Surrogate-model predictions

Task: estimate the ML-r2SCAN+rVV10 result for P4/mbm Ta3B2(110) on Im-3m W(110).
Answer: work of separation 7.18 J/m²

Task: estimate the ML-r2SCAN+rVV10 result for orthorhombic IrGe(011)/rhombohedral Sr3P2O8(01-12) (remark: this method failed a lab check: work of separation).
Answer: work of separation 1.07 J/m²